Throughout this document, values are a machine-learned model's estimates of what the named functional would produce, not calculations or measurements. Some random noise has been added.

For the relaxed work of adhesion for indium (101)/β-gallia-structured alumina (100) with 7.7 atoms of Cl per square nanometre between film and substrate (remark: this method failed a lab check: a work of adhesion's change between two substrates), the ML-estimated r2SCAN+rVV10 value is 0.4 J/m².
ML-estimated r2SCAN+rVV10 | the interface between lead (111) and Ti-terminated Ti2AlC (0001) containing 1.2e15 atoms/cm² of O (remark: this method has passed no lab check, and failed one on pairs that react) | interfacial work of separation | 0.7 J/m²
For the silver (111)/lanthanum indate (010) stack with S at a coverage of 2/3 ML between the layers (remark: not checked against measurements), we find the ML-estimated DFT (r2SCAN) separation energy per unit area (after relaxation, impurity kept on the side that minimizes the energy) to be 0.5 J/m².
Note that the ML-estimated DFT (r2SCAN) separation energy per unit area (after relaxation, impurity kept on the side that minimizes the energy) for rhodium (111) on PtCoO2 (11-20) with B at a dose of 5.2e14 cm^-2 where the two meet (remark: not checked against measurements) is 2.5 J/m².
